Values estimated by a neural network for known or invented materials (not calculations):

the c-BN(001)–YGe interface was studied in ML-r2SCAN with HSE06 band edges (remark: this method failed a lab check), where its barrier height ΦBn equals 3.46 eV.
A neutral O vacancy defect (Vac_O) in AlHf₃O₂ (#194) (O-rich chemical potentials) was studied in ML-DFT-r2SCAN, where its E_f equals 5.26 eV.
Within ML-DFT-r2SCAN, Ti₅CN₄ (001) (#71) is found to have a WF of 2.82 eV.
Within ML-r2SCAN+rVV10, a-Al-Zr-Ba-O-N (cation ratio Al:Zr:Ba = 54:30:16, N/(N+O) = 0.13) (remark: a learned potential made the glass) is found to have a formation energy E_f of -3.09 eV per atom.
Within ML-DFT-r2SCAN, ZnMoO₄ (#13) is found to have a modulus of rigidity (G) of 45.3 GPa.
Within ML-DFT-r2SCAN, Zr11Ta3C2N7 (Cmme) is found to have a modulus of rigidity (G) of 126 GPa.
Zn₅SnGe₅TeAs₈ (#160) was studied in ML-DFT-r2SCAN, where its modulus of rigidity (G) equals 35.8 GPa.
Pt₂SbTe₂ (2L) was studied in ML-r2SCAN+rVV10 (remark: this method failed a lab check), where its work of separation equals 0.559 J m-2.
Within ML-DFT-r2SCAN, the O-terminated diamond(111)–TiIr interface is found to have an interface energy per unit area of -6.03 J m-2.
A B vacancy defect (Vac_B) in AgZr(BO₃)₂ (#15) was studied in ML-DD-RSH-CAM (remark: further charges may be stable), where its (+/0) CTL above the VBM equals 1.41 eV.
CuMnNiO₄ (#74) was studied in ML-r2SCAN+U (remark: without LO-TO splitting), where its maximum zone-center phonon frequency (no LO-TO splitting) equals 654 1/cm.
USc6C6 (R-3) was studied in ML-DFT-r2SCAN, where its estimated band gap equals 0.09 eV.